Learned estimates of DFT results (not simulated directly).

| Formula | Symmetry | Functional | Electron effective mass m* [m_e] |
|---|---|---|---|
| C$_{13}$H$_{13}$BrO$_{3}$Se | P$\bar{1}$, triclinic | ML-r2SCAN+rVV10 | 5.6 |